ML-r2SCAN gives a NbGa₃/ZnS(001) Schottky contact an interface energy of 1.00 J/m².

ML-r2SCAN predicts that ScNi2Ga on AlN(10-10) has an interface energy of 1.30 J/m².

ML-r2SCAN gives a VCoSi/CdTe(110) Schottky contact an interface energy of 1.83 J/m².

ML-r2SCAN gives MoSi2 on H-terminated diamond(001) an interface energy of 2.54 J/m².

ML-r2SCAN predicts that a TiNi₃/Ge(100) Schottky contact has an interface energy of 1.04 J/m².

ML-r2SCAN gives an YAu/diamond(110) Schottky contact an interface energy of 3.60 J/m².

ML-r2SCAN predicts that a Ti₂AlC/AlN(0001) Schottky contact has an interface energy of 0.04 J/m².

ML-r2SCAN predicts that a Mo₂B/4H-SiC(0001) Schottky contact has an interface energy of 2.50 J/m².

ML-r2SCAN predicts that a Sc₅Si₃/InP(110) Schottky contact has an interface energy of -0.76 J/m².

ML-r2SCAN predicts that a HfOs/diamond(110) Schottky contact has an interface energy of 3.83 J/m².

ML-r2SCAN predicts that a Zr₂Pd/InAs(110) Schottky contact has an interface energy of -0.38 J/m².

ML-r2SCAN predicts that a V₃Si/InAlP₂(110) Schottky contact has an interface energy of 0.70 J/m².